Note: every value here is a machine-learned estimate of the named method's result; none was calculated or measured. Some random noise has been added.

Result for one Pd atom in an interstitial position and a single Au atom replacing Si on neighbouring sites in silicon, estimated HSE06 level, neutral-state binding energy: 1.5 eV.
In this work, the sequential binding energy (energy with which the preformed neutral cluster holds one further neutral interstitial) for a complex of one vacancy and four B on adjoining lattice sites in silicon with the C interstitial attached at the estimated HSE06 level is 2.8 eV.
For the pair dissociation energy (energy needed to split the neutral pair into isolated neutral defects) of the nearest-neighbour configuration of substitutional Ni and substitutional Ga in Si (Fd-3m), estimated HSE06 yields about 0.4 eV.
For Si occupying one Ge site as a nearest neighbour of Ba occupying one Ge site in germanium (remark: all defects neutral), the estimated HSE06 binding energy is 0.13 eV.
Based on estimated HSE06, the binding energy of the added interstitial for one Ag atom in an interstitial position added to a vacancy decorated with one S on adjacent substitutional sites in silicon (remark: all defects neutral) is estimated at 4.1 eV.
Applied to one F atom in an interstitial position trapped by a monovacancy with one S substituted in its first shell in germanium (remark: all defects neutral), estimated HSE06 gives the interstitial trapping energy as 1.8 eV.
The estimated HSE06 neutral-state binding energy for the nearest-neighbour configuration of substitutional Mg on the Si site and Al at an interstitial site in Si (Fd-3m) is about 2.4 eV.
At the estimated HSE06 level, the defect binding energy (pair and separate parts all uncharged, positive means bound) for N at an interstitial site in the first coordination shell of the Mo-on-Ge substitution in Ge is 2.6 eV.
Within estimated HSE06, the pairwise binding energy for the nearest-neighbour pair of Mn on the Ge sublattice and the In-on-Ge substitution in germanium (remark: all defects neutral) comes to about 0.24 eV.
Q: What is the estimated HSE06 overall binding energy for the SbP2V complex in silicon (remark: all defects neutral)? A: 4.83 eV.
For the defect in germanium made by adding an interstitial Zn atom to the vacancy-centred MgV cluster (remark: all defects neutral), the binding energy of the added interstitial at the estimated HSE06 level of theory is 3.0 eV.
Evaluating the pairing energy (isolated neutral defects minus neutral pair, positive if bound) for Ge containing substitutional Ga and a substitutional Ca atom as nearest neighbours with estimated HSE06 gives about 0.5 eV.
